{"compound": "Ge1 In1 Ni1", "space_group": "#10", "system": "(1 0 -1) facet", "method": "ML-BEEF-vdW, on RPBE's structures", "S adsorption energy (BEEF-vdW) [eV]": -0.69}
{"compound": "fluorite CaF2(111)/monoclinic LuNbO4(110)", "method": "ML-r2SCAN+rVV10 with HSE06 band edges", "valence band offset ΔE_v (positive if lower in LuNbO4) [eV]": -2.93}